Surrogate-model predictions

Calculations on BiTaO₄(010) (Pnna) deposited on RbNdS₂(101̄4) (R3̄m) with ML-estimated r²SCAN+rVV10 yield a work of separation per unit area of 0.5 J m⁻².
With ML-estimated r²SCAN+rVV10, we obtain for LaTaO₄(001) (P2₁/c) deposited on CuInS₂(110) (I4̄2d) a work of separation per unit area of 0.9 J m⁻².